Surrogate-model predictions

Crystal & Functional & Remark & Result \\
\hline
Im-3m W(111) on Im-3m Fe(110) & surrogate r2SCAN+rVV10 & - & separation work 4.76 J/m² \\
hexagonal VB2(10-11)/C49 ZrSi2(010) interface & surrogate r2SCAN+rVV10 & - & separation work 3.01 J/m² \\
I4/m Zr5Te4(110) on Fm-3m InTe(111) & surrogate r2SCAN+rVV10 & - & separation work 0.72 J/m² \\
cubic LaSe(100)/CrSi2-type TaGe2(0001) interface & surrogate r2SCAN+rVV10 & - & separation work 1.94 J/m² \\
film of Cu(111) on BiOCl(001) & surrogate r2SCAN+rVV10 & this method failed a lab check: a work of adhesion's change between two substrates & ideal work of separation (W_sep) 0.44 J/m² \\
P63/mmc Dy(10-11) on P63/mmc Re(10-10) & surrogate r2SCAN+rVV10 & - & separation work 3.92 J/m² \\
film of Ag(001) on InTaO4(−111) & surrogate r2SCAN+rVV10 & this method failed a lab check: a work of adhesion's change between two substrates & ideal work of separation (W_sep) 0.82 J/m² \\
CsCl-type YAg(111)/cubic Nb3Sn(111) interface & surrogate r2SCAN+rVV10 & - & separation work 2.71 J/m² \\
hexagonal Be(0001)/trigonal HfSe2(0001) interface & surrogate r2SCAN+rVV10 & this method failed a lab check: work of separation & separation work 0.37 J/m² \\
orthorhombic perovskite SrNbO3(100)/tetragonal Si3Ge(110) [diamond structure (100)] interface & surrogate r2SCAN+rVV10 & this method failed a lab check: work of separation & separation work 1.91 J/m² \\
hexagonal Ru(0001)/hexagonal BaAgP(0001) interface & surrogate r2SCAN+rVV10 & this method failed a lab check: work of separation & separation work 1.05 J/m² \\
P63/mmc PdTe(0001) on R-3m Ti5Al2C3(0001) & surrogate r2SCAN+rVV10 & - & separation work 3.64 J/m² \\
B2 LiTl(110)/hexagonal CdS(11-20) interface & surrogate r2SCAN+rVV10 & this method failed a lab check: work of separation & separation work 0.87 J/m² \\
cubic YIr2(111)/cuprite Cu2O(111) interface & surrogate r2SCAN+rVV10 & this method failed a lab check: work of separation & separation work 3.19 J/m² \\
Cmcm HfSi2(010) on Fm-3m BaTe(100) & surrogate r2SCAN+rVV10 & this method failed a lab check: work of separation & separation work 1 J/m² \\
cubic NbC(100)/monoclinic Co2Al9(101) interface & surrogate r2SCAN+rVV10 & - & separation work 2.24 J/m² \\
CsCl-type YAg(100)/orthorhombic YGe3(021) interface & surrogate r2SCAN+rVV10 & - & separation work 2.8 J/m² \\
rutile-type RuO2(100)/cubic MgAu(100) interface & surrogate r2SCAN+rVV10 & - & separation work 2.82 J/m² \\
orthorhombic Bi2O2S(110)/monoclinic SrNb2O6(011) interface & surrogate r2SCAN+rVV10 & - & separation work 0.76 J/m² \\
cubic LaPd3(110)/tetragonal BaTiO3(100) interface & surrogate r2SCAN+rVV10 & this method failed a lab check: work of separation & separation work 1.99 J/m² \\
3C-Ag(111)/trigonal Pr2O3(0001) interface & surrogate r2SCAN+rVV10 & this method failed a lab check: work of separation & separation work 0.87 J/m² \\
cubic TiRu(100)/tetragonal AgAlSe2(101) interface & surrogate r2SCAN+rVV10 & this method failed a lab check: work of separation & separation work 2.47 J/m² \\
orthorhombic V6Si5(011)/orthorhombic WTe2(001) interface & surrogate r2SCAN+rVV10 & - & separation work 0.95 J/m² \\
orthorhombic Au2O3(010)/rhombohedral LiCoO2(0001) interface & surrogate r2SCAN+rVV10 & - & separation work 1.79 J/m² \\